# ML estimates for possibly hypothetical materials (not simulated directly)

CuAu (101) coating on Nb$_{2}$O$_{5}$ (111) by ML-r2SCAN+rVV10 (remark: this method failed a lab check) → W$_{ad}$ (capped at 2γ_metal) 0.8 J/m2
CoAl (110) coating on V-terminated SrVO$_{3}$ (001) by ML-r2SCAN+rVV10 (remark: this method failed a lab check) → W$_{ad}$ (capped at 2γ_metal) 1.9 J/m2
Ni(111) on MoSi-ended Mo5Si3(110) (W5Si3 structure) by ML-r2SCAN+rVV10 (remark: this method failed a lab check) → W$_{ad}$ (capped at 2γ_metal) 4.5 J/m2
AgMg (110) coating on brookite-structured TiO$_{2}$ (001) by ML-r2SCAN+rVV10 (remark: this method failed a lab check) → W$_{ad}$ (capped at 2γ_metal) 1.4 J/m2
Cu (111) coating on PbWO$_{4}$ (001) by ML-r2SCAN+rVV10 (remark: this method failed a lab check) → W$_{ad}$ (capped at 2γ_metal) 0.7 J/m2
Zr (0001) coating on Sc$_{2}$O$_{3}$ (110) by ML-r2SCAN+rVV10 (remark: this method failed a lab check) → W$_{ad}$ (capped at 2γ_metal) 1.9 J/m2
CoAl (110) coating on MgF$_{2}$ (110) by ML-r2SCAN+rVV10 (remark: this method failed a lab check) → W$_{ad}$ (capped at 2γ_metal) 0.6 J/m2
TiN(001) on PbWO4(001) (scheelite structure) by ML-r2SCAN+rVV10 (remark: this method failed a lab check) → W$_{ad}$ (capped at 2γ_metal) 0.9 J/m2
Co (0001) coating on ScB$_{2}$ (10−11) by ML-r2SCAN+rVV10 (remark: this method failed a lab check) → W$_{ad}$ (capped at 2γ_metal) 3.7 J/m2
CoAl (110) coating on corundum-structured In$_{2}$O$_{3}$ (11−20) by ML-r2SCAN+rVV10 (remark: this method failed a lab check) → W$_{ad}$ (capped at 2γ_metal) 2.3 J/m2
Pt$_{3}$Sn (111) coating on NiSi (210) by ML-r2SCAN+rVV10 (remark: this method failed a lab check) → W$_{ad}$ (capped at 2γ_metal) 3.1 J/m2
Bi (0001) coating on B-terminated W$_{2}$B (001) by ML-r2SCAN+rVV10 (remark: this method failed a lab check) → W$_{ad}$ (capped at 2γ_metal) 0.6 J/m2